Machine-learning estimates, not calculations

[surrogate hybrid DFT (HSE06)] hafnium zirconium oxide (HfZrO4) (Pc, No. 7), nearest-neighbor B_Hf–F_O pair, ordered alloy (remark: shallow levels aren't counted): transition level above valence band (-2/-4) = 5.41 eV
[surrogate hybrid DFT (HSE06)] 4H-SiC (P63mc, No. 186), nearest-neighbor C_Si–Ca_Si pair (remark: shallow levels aren't counted): transition level above valence band (0/-1) = 1.02 eV